Note: every value here is a machine-learned estimate of the named method's result; none was calculated or measured. Some random noise has been added.

[ML-predicted HSE06] The binding energy (drop in energy from two distant neutral defects to one neutral pair) for SiGe (F-43m) with a single La atom replacing Ge sitting right next to La on the Ge sublattice is about 1.5 eV.
The ML-predicted HSE06 functional places the pair stabilization energy (energy saved by combining two neutral defects into a neutral complex) for a defect pair in Ge with a single Mo interstitial next to O on a host lattice site at 2.4 eV.
In this work, the interstitial detachment energy (cost of moving the added interstitial far from the cluster, all species neutral) for the vacancy-centred N3V cluster in silicon with Ta at an interstitial site attached at the ML-predicted HSE06 level is 1.4 eV.
Turning to SiGe (F-43m) with a single B atom replacing Si sitting right next to N at an interstitial site, the ML-predicted HSE06 neutral-pair binding energy (positive when the pair is more stable than its separate neutral parts) amounts to 1.2 eV.
